Estimates, from a fitted model

Columns: ML-estimated thermal conductivity [W/mK]; ML-estimated atomic volume [Å³]
Ti₀.₆₉Y₀.₃₁O₁.₉₂₆: 2.97 11.5
Cs₂PtCu₃F₁₂: 1.10 16.0
InSi₂AgO₆: 3.09 12.2
YbYBaMnO₆: 2.16 12.9
BaSiP₂: 4.03 25
Ti₀.₀₂Hf₀.₉₈B₂: 112 9.9
LiCaAsO4: 3.45 12.6
RbK5Be8O11: 2.53 13.4
Al₃Co₅: 28.0 11.7
Sr₂CeTaO₆: 1.89 14.8
K₆BiAs: 0.86 41
Ni₃I₇Br: 1.34 31
AlSn₂P₃O₁₁: 1.89 13.7
RbCaICl₄: 0.73 34
ZnS0.65Se0.35: 8.0 21
SmErO₃: 2.15 14.2